Surrogate-model predictions

We ran estimated DFT-HSE06 on a complex of a beryllium substitutional on magnesium and an yttrium substitutional on magnesium in periclase (magnesium oxide) (remark: shallow levels aren't counted) and found that its transition level above valence band (0/-1) is 6.28 eV.
We ran estimated DFT-HSE06 on a complex of an iodine substitutional on oxygen and a phosphorus substitutional on lanthanum in hexagonal lanthanum oxide (remark: shallow levels aren't counted) and found that its transition level below conduction band (-2/-3) is 0.72 eV.
We ran surrogate DFT-HSE06 on a complex of a chlorine substitutional on nitrogen and a scandium substitutional on aluminum in wurtzite aluminum nitride and found that its binding energy (positive if they attract) (Cl_N(+2) + Sc_Al(0) → Cl_N–Sc_Al(+2)) is 0.23 eV.
When B on Zr's site next to Si on Zr's site in monoclinic ZrO2 in P21/c is calculated with ML-predicted DFT-HSE06, the binding energy (positive if they attract) (B_Zr(0) + Si_Zr(+1) → B_Zr–Si_Zr(+1)) is 1.06 eV.
When a complex of a lutetium substitutional on hafnium and sodium at an interstitial site in ordered Hf₀.₅Zr₀.₅O₂ in Pc, no. 7 (ordered arrangement of the alloy atoms) is calculated with ML-DFT-HSE06 (remark: shallow levels aren't counted), the transition level above valence band (+1/0) is 0.46 eV.
We ran ML-predicted DFT-HSE06 on a complex of a molybdenum substitutional on gallium and a gallium self-interstitial in monoclinic gallium oxide and found that its binding energy (positive if they attract) (Mo_Ga(0) + Ga_i(+2) → Mo_Ga–Ga_i(+2)) is 0.87 eV.
When a complex of a ruthenium substitutional on silicon and a silicon vacancy in 4H-silicon carbide is calculated with ML-estimated DFT-HSE06, the binding energy (positive if they attract) (Ru_Si(+1) + v_Si(-1) → Ru_Si–v_Si(0)) is 1.56 eV.
We ran estimated DFT-HSE06 on a complex of substitutional germanium and substitutional indium in carbon in Fd3̄m, no. 227 and found that its binding energy (positive if they attract) (Ge_C(0) + In_C(+1) → Ge_C–In_C(+1)) is 0.86 eV.
When a complex of a carbon substitutional on indium and an oxygen substitutional on phosphorus in zinc blende indium phosphide is calculated with ML-DFT-HSE06, the binding energy (positive if they attract) (C_In(+1) + O_P(0) → C_In–O_P(+1)) is 1.13 eV.
We ran ML-predicted DFT-HSE06 on a complex of substitutional antimony and substitutional zinc in diamond cubic silicon and found that its binding energy (positive if they attract) (Fermi level at the conduction band's bottom) is 1.2 eV.
When Be on Y's site next to Si on Y's site in cubic Y2O3 in Ia-3 is calculated with ML-estimated DFT-HSE06, the binding energy (positive if they attract) (Be_Y(0) + Si_Y(+1) → Be_Y–Si_Y(+1)) is 0.98 eV.
We ran ML-DFT-HSE06 on a complex of an aluminum-on-oxygen antisite defect and fluorine at an interstitial site in corundum (alumina) and found that its binding energy (positive if they attract) (Al_O(+5) + F_i(0) → Al_O–F_i(+5)) is 1.9 eV.
When a complex of a calcium substitutional on silicon and copper at an interstitial site in quartz (silica) in P3₂21, no. 154 is calculated with ML-DFT-HSE06, the binding energy (positive if they attract) (Ca_Si(-1) + Cu_i(+1) → Ca_Si–Cu_i(0)) is 2.72 eV.
We ran ML-DFT-r2SCAN on zinc interstitial migration in bixbyite indium oxide in Ia3̄, no. 206 (net charge 0) and found that its migration barrier is 0.71 eV.
We ran ML-predicted DFT-HSE06 on a complex of a tungsten substitutional on hafnium and sodium at an interstitial site in baddeleyite-type hafnium oxide and found that its binding energy (positive if they attract) (W_Hf(+2) + Na_i(+1) → W_Hf–Na_i(+3)) is -0.21 eV.
We ran ML-estimated DFT-HSE06 on Sc on Si's site next to Y on Si's site in HfSiO4 in I41/amd and found that its binding energy (positive if they attract) (Sc_Si(-1) + Y_Si(-1) → Sc_Si–Y_Si(-2)) is -0.35 eV.
When hafnium interstitial migration in zinc blende gallium arsenide in F4̄3m, no. 216 (singly positive) is calculated with ML-DFT-r2SCAN, the migration barrier is 1.95 eV.
When cobalt interstitial migration in α-quartz germanium dioxide in P3₁21, no. 152 (triply positive) is calculated with estimated DFT-r2SCAN, the migration barrier is 0.5 eV.
When a complex of a carbon substitutional on oxygen and a calcium substitutional on silicon in sinoite (disilicon dinitride oxide) is calculated with estimated DFT-HSE06 (remark: shallow levels aren't counted), the transition level above valence band (-2/-3) is 4.5 eV.
We ran ML-predicted DFT-HSE06 on Ge on Al's site next to interstitial Cu in zinc-blende AlAs in F-43m and found that its binding energy (positive if they attract) (Fermi level at the conduction band's bottom) is 0.66 eV.
When a complex of a boron substitutional on silicon and a silicon vacancy in beta-silicon nitride is calculated with surrogate DFT-HSE06 (remark: shallow levels aren't counted), the transition level below conduction band (-3/-4) is 2.23 eV.
When vacancy-mediated platinum diffusion on the tantalum sublattice in rock salt tantalum carbide in Fm3̄m, no. 225 is calculated with ML-DFT-r2SCAN, the migration barrier is 4.89 eV.
When a complex of a bromine substitutional on oxygen and a rhenium substitutional on copper in cuprite (cuprous oxide) is calculated with ML-estimated DFT-HSE06, the binding energy (positive if they attract) (Br_O(0) + Re_Cu(+1) → Br_O–Re_Cu(+1)) is 1.18 eV.
When a complex of a lithium substitutional on gallium and a zirconium substitutional on gallium in wurtzite gallium nitride in P6₃mc, no. 186 is calculated with surrogate DFT-HSE06, the binding energy (positive if they attract) (Li_Ga(-2) + Zr_Ga(+1) → Li_Ga–Zr_Ga(-1)) is 1.19 eV.
We ran ML-predicted DFT-HSE06 on Cd on Sn's site next to Ta on Sn's site in rutile SnO2 in P42/mnm (remark: shallow levels aren't counted) and found that its transition level above valence band (+1/0) is 0.41 eV.
We ran estimated DFT-HSE06 on a complex of a hafnium substitutional on gallium and a niobium substitutional on zinc in IGZO in P2/m, no. 10 (ordered arrangement of the alloy atoms) and found that its binding energy (positive if they attract) (between neutral defects) is -0.1 eV.
We ran ML-estimated DFT-HSE06 on Br on O's site next to I on O's site in tetragonal SrTiO3 in I4/mcm and found that its binding energy (positive if they attract) (Br_O(+1) + I_O(+3) → Br_O–I_O(+4)) is -0.01 eV.
We ran surrogate DFT-r2SCAN on Si migration by the vacancy mechanism in CaF2 in Fm-3m (fluorite-type, on F's site, paired with a vacancy of F, charge +6) and found that its migration barrier is 2.84 eV.
We ran estimated DFT-r2SCAN on nickel interstitial migration in rhombohedral lithium tantalate in R3c, no. 161 (singly positive) and found that its migration barrier is 1.24 eV.
We ran ML-predicted DFT-HSE06 on a complex of a carbon substitutional on oxygen and a lanthanum substitutional on tin in α-tin monoxide and found that its binding energy (positive if they attract) (C_O(0) + La_Sn(+1) + 2 h⁺ → C_O–La_Sn(+3)) is 1.3 eV.
We ran estimated DFT-r2SCAN on antimony interstitial migration in bixbyite scandium oxide in Ia3̄, no. 206 (singly negative) and found that its migration barrier is 1.21 eV.
When barium interstitial migration in zinc blende gallium antimonide in F4̄3m, no. 216 (doubly positive) is calculated with ML-predicted DFT-HSE06, the migration barrier is 1.42 eV.